Estimates, from a fitted model

Columns: ML-estimated electron effective mass [m₀]; ML-estimated thermal conductivity λ [W/(m K)]; ML-estimated highest optical mode frequency [cm⁻¹]
Na8CeO6, 6.1 3.56 480
La4Eu3S9, 0.56 1.35 280
Y2ZnSe4, 0.282 2.14 240
Al0.19Ga0.81As, 0.070 12.2 370
CuIn4.8Sc0.2S8, 0.198 2.57 360
Cu0.08Ga0.92As, 0.100 6.8 280
HgCr2Ga0.08Se3.92, 0.155 1.60 290
Ge0.9Al0.1C, 0.50 107 860
Ca2TaN3, 1.66 4.85 850
Cr6BiBrO10, 2.15 3.18 710
Cd1.45In0.99B0.11Sn0.45O4, 0.216 3.11 800
Sn0.09Pb0.91Se, 0.0477 1.32 49
Cd1.421Sr0.029In1.1Ru0.45O4, 0.69 3.10 670
Zn2Se, 0.152 4.47 230
NaAl0.2Ga0.8Se2, 0.290 1.02 360
CsTbSe2, 0.484 1.58 180
Sc2ZnTe4, 0.355 1.52 250
Cd1.45In1.09Fe0.01Sn0.45O4, 0.196 4.14 640
BiI0.92Br0.08, 0.183 0.54 130
As2BeSn, 0.283 11.1 550
In2Se2.56Te0.44, 0.175 0.96 240
Mg0.8Ca0.2S, 0.484 4.61 340
Cd3N2, 0.0484 6.5 470
Pb0.96Eu0.04Te, 0.062 1.74 38
manganese(I) chloride (MnCl) (F-43m, cubic), 2.82 2.77 250
Ba0.3Sn0.7O, 0.70 2.35 590
Cs2AsS3, 1.19 0.77 430